Predictions of a model fitted to DFT for possibly hypothetical materials:

At the ML-DFT (r2SCAN) level, Ni6SiTe2 (space group #107) shows an intraband plasma frequency of 3.3 eV. At the ML-DFT (r2SCAN) level, Sr2AlGe2 (space group Pmm2) shows an intraband plasma frequency of 3.1 eV. According to ML-DFT (r2SCAN), FeNi3Pt (space group #2) has an intraband plasma frequency of 5.1 eV. At the ML-DFT (r2SCAN) level, Rh3PdPt4 (space group #139) shows an intraband plasma frequency of 6.5 eV.